Predictions of a model fitted to DFT for possibly hypothetical materials.

We ran ML-r2SCAN+rVV10 on AgGeTe4 (Cmcm) and found that its incompressibility is 41.4 GPa.

When AgGeSiP3 (Cc) is calculated with ML-r2SCAN+rVV10, the incompressibility is 89 GPa.

When Pr4C2Br5 (C2/m) is calculated with ML-r2SCAN+rVV10, the incompressibility is 33.4 GPa.

When calcium magnesium nickel phosphide (CaMg2Ni5P3) (P-1) is calculated with ML-r²SCAN, the incompressibility is 124 GPa.

We ran ML-r2SCAN+rVV10 on OGe (Pnma) and found that its incompressibility is 37.5 GPa.

When the Ni-Zr-Sn compound Ni4Zr3Sn (R-3m) is calculated with ML-r²SCAN, the incompressibility is 151 GPa.

When nickel zirconium oxide (NiZrO3) (Cmcm) is calculated with ML-r²SCAN, the incompressibility is 203 GPa.

We ran ML-r2SCAN+rVV10 on nickel bismuth selenide (Ni5BiSe2) (I4/mmm) and found that its incompressibility is 49.3 GPa.

We ran ML-r²SCAN on potassium indium copper chloride (K3In2CuCl6) (Imm2) and found that its incompressibility is 17.8 GPa.

When Al2Ti3Si2O13 (P31m) is calculated with ML-r²SCAN, the incompressibility is 186 GPa.

We ran ML-r²SCAN on the Pa-Fe-Al compound PaFeAl2 (Cmcm) and found that its incompressibility is 110 GPa.

We ran ML-r2SCAN+rVV10 on AcNaOTe (P4/nmm) and found that its incompressibility is 47.1 GPa.

We ran ML-r²SCAN on La2Mg4Co3Cu3SiAg (P-4m2) and found that its incompressibility is 74 GPa.

When sodium tin tungsten sulfide (Na10SnW3S16) (I-4) is calculated with ML-r²SCAN, the incompressibility is 20.4 GPa.

We ran ML-r2SCAN+rVV10 on Sc3SeBr7 (P3m1) and found that its incompressibility is 19.3 GPa.

When the Zr-Pt-Zn compound ZrPtZn4 (Pmma) is calculated with ML-r²SCAN, the incompressibility is 127 GPa.